ML-r²SCAN and r²SCAN+rVV10 gives Sr2GaSbO (space group P2_1/m) a high-frequency relative permittivity of 9.0.
ML-DFT (r2SCAN) predicts that In2Sc4O9 (space group C2/m) (temperature: 300) has an isotropic average of the lattice thermal conductivity tensor at 300 K without isotopic disorder (phonon Boltzmann equation, r2SCAN meta-GGA) of 9.4 W/mK.
ML-DFT (r2SCAN) predicts that a Pb3Ru electrode on HfO2, with 2 O/nm² at the interface (remark: a learned potential made the glass; this method failed a lab check) has an effective work function of 4.53 eV.
ML-r²SCAN+rVV10 predicts that non-crystalline Ge47Se38S15 (remark: a learned potential made the glass) has an E_form of -0.15 eV per atom.
ML-HSE06+D3 gives Mo7UF48 (space group Immm) a ΔHf of -2.53 eV per atom.
ML-r²SCAN+rVV10 gives Rb2CdGeTe4 (space group I-42m) an effective hole mass of 0.82 m_e.
ML-DFT (r2SCAN) gives amorphous SiO2/HfO2 with an oxide layer of 50% P and 50% Sr (remark: a learned potential made the glass; this method failed a lab check; the HfO2 is largely crystalline) a threshold voltage shift of -0.692 V.
ML-DFT (r2SCAN) gives non-crystalline Co50N35Ti15 (remark: a learned potential made the glass) a volumetric mass density of 6.63 g/cm³.
ML-DFT (r2SCAN) gives Tl2InTaS5 (space group P63/m) a bulk elastic modulus of 31.5 GPa.
an ML model of a dielectric-dependent hybrid + spin-orbit coupling gives the junction between Ba0.5Ca0.5Sn0.5Ti0.5O3 and CaZrO3 on NdScO3(001) (remark: this method failed a lab check) an Ev(first layer) - Ev(second layer) of 0.10 eV.
ML-hybrid DFT (HSE06) predicts that an O-on-F substitution in aluminum trifluoride (space group P4/nmm) (remark: further charges may be stable) has a (0/+1) CTL above the VBM of 1.75 eV.
ML-r²SCAN+rVV10 predicts that a neutral vacant Te site in Ag2ScTe3 (space group C2/m) (μ_Te at the Te-rich limit) has a formation energy E_f of 0.97 eV.
ML-DFT (r2SCAN) gives a (110) slab of Mg2AuGa3 (space group Pmm2) an E_ads(H) from r2SCAN of -0.04 eV.
an ML model of the study of adsorption in HSE06 (starting from r²SCAN's structures) predicts that a (10-10) slab of Y6RuGa2 (space group P-62m) has an Ead of O using HSE06 of -3.53 eV.
ML-r²SCANh gives K12PbTi11O30 (space group P1) a predicted band gap Eg of 3.92 eV.
ML-r²SCAN with HSE06's shift gives non-crystalline Sb34Ge14Se48S4 (remark: a learned potential made the glass; this method failed a lab check) a predicted Tauc gap energy ET of 1.05 eV.
ML-DFT (r2SCAN) predicts that Y6UH2O13 (space group P2_1/c) (300 K) has a lattice thermal conductivity without isotope scattering of 2.90 W/mK.
ML-hybrid DFT (HSE06) predicts that Th2AsNO8 (space group P2_1/c) has a high-frequency relative permittivity of 3.59.
ML-r²SCAN+rVV10 gives double-layer NaC2Cl3O3 (remark: this method failed a lab check) a work of adhesion of 0.168 J/m².
ML-DFT (r2SCAN) predicts that the (102) surface of C6H8N12Zn (space group P-4m2) has an E_ads(O) from r2SCAN of 1.82 eV.
ML-DFT (r2SCAN) predicts that a Nb3Be electrode on ZrO2 (remark: a learned potential made the glass; this method failed a lab check) has an effective work function of 3.92 eV.
ML-r²SCAN with HSE06 band edges predicts that Nb4N5 on GaSb(110) (remark: this method failed a lab check) has an n-SBH of 0.47 eV.
an ML model of a dielectric-dependent hybrid + spin-orbit coupling predicts that PbHfO3/Ba0.5Pb0.5Zr0.5Ge0.5O3 on PrScO3(001) (remark: this method failed a lab check) has an Ec(second layer) - Ec(first layer) of 0.66 eV.
ML-DFT (r2SCAN) gives the (0001) surface of Sr2Mn3O8 (space group R-3m) a valence band maximum below the vacuum level of 2.22 eV.